Estimated by a model fitted to DFT

orthorhombic HfGe₂(010) deposited on tetragonal PaAs₂(001) was studied in ML-predicted r2SCAN+rVV10, where its work of interfacial separation equals 1.6 J/m². cubic NdS(100) deposited on cubic CoSi(100) was studied in ML-predicted r2SCAN+rVV10, where its work of interfacial separation equals 2 J/m². Within ML-predicted r2SCAN+rVV10, tetragonal NbAs(001) deposited on cubic BaO(100) (remark: this method failed a lab check: work of separation) is found to have a work of interfacial separation of 1.4 J/m². cubic Au(111) deposited on cubic Ac(111) was studied in ML-predicted r2SCAN+rVV10, where its work of interfacial separation equals 2.8 J/m².